Estimates for ideal, clean interfaces

Q: What does ML-predicted r²SCAN+rVV10 give for tetragonal FePd (001) deposited on tetragonal BaNb4O6 (001)?
A: The ideal work of separation (W_sep) is 2.79 J m⁻².

Q: What does ML-predicted r²SCAN+rVV10 give for orthorhombic V2C (110) deposited on rhombohedral RbHoO2 (10-14) (remark: this method failed a lab check: work of separation)?
A: The ideal work of separation (W_sep) is 1.89 J m⁻².

Task: estimate the ML-predicted r²SCAN+rVV10 result for R-3m RbTbS2(10-14) on R-3m KPrS2(10-14).
Answer: ideal work of separation (W_sep) 1.05 J m⁻²

Q: What does ML-predicted r²SCAN+rVV10 give for cubic Ni3Ge (100) deposited on rock-salt LiF (100) (remark: this method failed a lab check: work of separation)?
A: The ideal work of separation (W_sep) is 0.55 J m⁻².

Task: estimate the ML-predicted r²SCAN+rVV10 result for orthorhombic Mo2C (010) deposited on cubic Mg2Sn (110) (remark: this method failed a lab check: work of separation).
Answer: ideal work of separation (W_sep) 2.63 J m⁻²

Task: estimate the ML-predicted r²SCAN+rVV10 result for Cmcm NiB(010) on Fm-3m Al(110).
Answer: ideal work of separation (W_sep) 2.64 J m⁻²

Q: What does ML-predicted r²SCAN+rVV10 give for the Ca (001)–HfN (110) interface (remark: this method has passed no lab check, and failed one on pairs that react)?
A: The separation work is 2.49 J m⁻².

Q: What does ML-predicted r²SCAN+rVV10 give for trigonal Ni2In3 (0001) deposited on bcc Nb (110)?
A: The ideal work of separation (W_sep) is 2.91 J m⁻².

Task: estimate the ML-predicted r²SCAN+rVV10 result for Pnma ZrGe(010) on P-3m1 TiSe2(0001).
Answer: ideal work of separation (W_sep) 1.23 J m⁻²

Task: estimate the ML-predicted r²SCAN+rVV10 result for Fd-3m ZrMo2(110) on R-3m KPrO2(10-14) (remark: this method failed a lab check: work of separation).
Answer: ideal work of separation (W_sep) 1.23 J m⁻²

Task: estimate the ML-predicted r²SCAN+rVV10 result for hexagonal Zr3Al3C5 (0001) deposited on tetragonal Ti3Ge (101).
Answer: ideal work of separation (W_sep) 2.68 J m⁻²

Q: What does ML-predicted r²SCAN+rVV10 give for orthorhombic Ru4Si3 (001) deposited on tetragonal Fe2B (001)?
A: The ideal work of separation (W_sep) is 4.25 J m⁻².

Task: estimate the ML-predicted r²SCAN+rVV10 result for R-3m AgScO2(01-12) on P42/mnm SnO2(110).
Answer: ideal work of separation (W_sep) 1.87 J m⁻²

Task: estimate the ML-predicted r²SCAN+rVV10 result for the Na (110)–O-ended PdCoO2 (0001) interface (remark: this method has passed no lab check, and failed one on pairs that react).
Answer: separation work 3.39 J m⁻²

Q: What does ML-predicted r²SCAN+rVV10 give for cubic ZnAl2O4 (110) deposited on tetragonal AlInP2 (112) [zincblende (110)]?
A: The ideal work of separation (W_sep) is 1.47 J m⁻².

Q: What does ML-predicted r²SCAN+rVV10 give for hexagonal AlB2 (0001) deposited on orthorhombic Zn2SnO4 (101) [spinel (111)] (remark: this method failed a lab check: work of separation)?
A: The ideal work of separation (W_sep) is 1.88 J m⁻².

Task: estimate the ML-predicted r²SCAN+rVV10 result for tetragonal Ca3BN3 (110) deposited on SiO2 (101) (P41212).
Answer: ideal work of separation (W_sep) 2.88 J m⁻²

Q: What does ML-predicted r²SCAN+rVV10 give for Cmcm CaAg(001) on Pm-3m PrB6(111)?
A: The ideal work of separation (W_sep) is 1.4 J m⁻².

Q: What does ML-predicted r²SCAN+rVV10 give for C15 YRh2 (100) deposited on cubic BeSe (100) (remark: this method failed a lab check: work of separation)?
A: The ideal work of separation (W_sep) is 2.46 J m⁻².

Q: What does ML-predicted r²SCAN+rVV10 give for Cmce Ga(001) on Fm-3m Pt(110)?
A: The ideal work of separation (W_sep) is 4.25 J m⁻².

Q: What does ML-predicted r²SCAN+rVV10 give for P6/mmm TaB2(10-11) on Fm-3m TbAs(100)?
A: The ideal work of separation (W_sep) is 1.55 J m⁻².

Q: What does ML-predicted r²SCAN+rVV10 give for cubic antiperovskite Ca3PN (100) deposited on cubic RuSi (100)?
A: The ideal work of separation (W_sep) is 2.04 J m⁻².

Task: estimate the ML-predicted r²SCAN+rVV10 result for monoclinic BiSe2 (100) deposited on orthorhombic Sb2Se3 (100).
Answer: ideal work of separation (W_sep) 0.45 J m⁻²

Task: estimate the ML-predicted r²SCAN+rVV10 result for bcc Nb (100) deposited on trigonal Te (10-10) (remark: this method failed a lab check: work of separation).
Answer: ideal work of separation (W_sep) 3.62 J m⁻²

Task: estimate the ML-predicted r²SCAN+rVV10 result for tetragonal Ti4O5 (101) deposited on WC-type ZrTe (11-20).
Answer: ideal work of separation (W_sep) 2.21 J m⁻²

Task: estimate the ML-predicted r²SCAN+rVV10 result for cubic Laves phase NdPt2 (110) deposited on orthorhombic Gd3NbO7 (100) (remark: this method failed a lab check: work of separation).
Answer: ideal work of separation (W_sep) 2.24 J m⁻²

Task: estimate the ML-predicted r²SCAN+rVV10 result for bcc Na (100) deposited on trigonal La2O2S (0001) (remark: this method failed a lab check: work of separation).
Answer: ideal work of separation (W_sep) 0.38 J m⁻²

Q: What does ML-predicted r²SCAN+rVV10 give for pyrite-type PdSb2 (100) deposited on β-Mo2N (001)?
A: The ideal work of separation (W_sep) is 1.9 J m⁻².

Q: What does ML-predicted r²SCAN+rVV10 give for hexagonal MoC (10-11) deposited on cubic CaF2 (111) (remark: this method failed a lab check: work of separation)?
A: The ideal work of separation (W_sep) is 0.68 J m⁻².

Q: What does ML-predicted r²SCAN+rVV10 give for tetragonal Ta2Si (101) deposited on tetragonal WSi2 (110)?
A: The ideal work of separation (W_sep) is 4.13 J m⁻².

Task: estimate the ML-predicted r²SCAN+rVV10 result for cubic YSb (100) deposited on cubic Si (100) (remark: this method failed a lab check: work of separation).
Answer: ideal work of separation (W_sep) 1.29 J m⁻²

Task: estimate the ML-predicted r²SCAN+rVV10 result for Pt(001) on Si-ended V3Si(111) (A15 structure) (remark: this method has passed no lab check, and failed one on pairs that react).
Answer: separation work 5.34 J m⁻²